According to ML-r²SCAN with HSE06 band edges, chromium incorporated on the zinc sublattice in BeZn2O3 (Imm2) (Δμ at the growth limit of lowest defect ΔHf) (remark: further charges may be stable) has a formation energy with Fermi level in mid gap of 0.47 eV.
According to ML-r²SCAN, a neutral vacancy on the oxygen sublattice in Sc3Na3Ba2O9 (P-1) (oxygen-rich environment) has a formation energy of 1.04 eV.
At the ML-HSE level, RhBi2AgO6 (R3) shows an electron effective mass of 1.04 electron masses.
At the ML-r²SCAN level, Rh5AgS8 (F-43m) shows a predicted band gap of 0.00 eV.
According to ML-r²SCAN+rVV10, the Pt3GeSe5(010) surface (Cm) has a surface energy of 1.02 J/m².
According to ML-r²SCAN, V3C2P (P63/mmc) has a formation energy of -0.67 eV per atom.
According to ML-RPBE, the Zn3CuTe4(110) surface (P-43m) has an adsorption energy of H by RPBE of 0.17 eV.
According to ML-r²SCAN and r²SCAN+rVV10, Ge4O3Se (Ccce) has a static dielectric constant of 15.4.
At the ML-DD-RSH-CAM level, antimony incorporated on the selenium sublattice in ThSiSeSO2 (R3m) (remark: further charges may be stable) shows a transition level above valence band (+1/0) of 1.51 eV.
According to ML-HSE, La8Sb5Te (Pmm2) has a predicted band gap of 0.00 eV.
According to ML-r²SCAN+rVV10 with HSE06 band edges, P63/mmc BN(0001) on P4/nmm BaHI(001) has a valence offset (film less substrate) of -0.63 eV.
According to ML-r²SCAN, Sn3GaCu4Ca2 (C2/m) has a plasma frequency of 5.35 eV.
According to ML-r²SCAN, CuNiMg3 (Cmcm) has a formation energy of -0.07 eV per atom.
According to ML-r²SCAN, the Mg3SrGeN4(010) surface (Cm) has a surface energy of 1.62 J/m².
According to ML-HSE06 + SOC, the In0.625Al0.375As0.4375Sb0.5625–In0.9375Al0.0625As0.8125Sb0.1875 heterointerface on a (001) GaSb substrate (remark: this method failed a lab check) has a hole barrier from the first layer into the second of 0.13 eV.
At the ML-r²SCAN+rVV10 level, Tl6SCl4 (P4/mnc) shows a predicted band gap of 1.68 eV.